Learned estimates of DFT results for materials that may not exist (not calculations)

Rh in P6_3/mmc, Cs in dilute solid solution by ML-r2SCAN -> ΔH_sol (elemental solute reference) 5.20 eV
K3Y3US8 in R-3m by ML-r2SCAN -> m_e* 4.3 mₑ
In0.375Al0.625As0.4375Sb0.5625/In0.0625Al0.9375Sb on GaSb(001) by ML-HSE06 + spin-orbit coupling (remark: this method failed a lab check) -> conduction band discontinuity ΔE_c (positive if higher in In0.0625Al0.9375Sb) 0.33 eV
P2O3(SO4)2 in C2/c by ML-r2SCAN -> estimated VBM–CBM gap 5.67 eV
a-As0.66Se0.22Te0.12 by ML-HSE06 (remark: a learned potential made the glass) -> estimated band gap excluding tail states 1.69 eV
Bi0.5La0.5ScO3/KNb0.25Ta0.75O3 heterostructure on BaTiO3(001) by an ML model of a dielectric-dependent hybrid + spin-orbit coupling (remark: this method failed a lab check) -> valence band discontinuity ΔE_v (positive if higher in La0.5Bi0.5ScO3) 0.96 eV
amorphous Al57Si22Y21 oxide by ML-r2SCAN (remark: a learned potential made the glass) -> estimated band gap E_g including band-tail states 4.42 eV
Hf2MnIr in Fm-3m by ML-r2SCAN -> plasma energy ħω_p 2.69 eV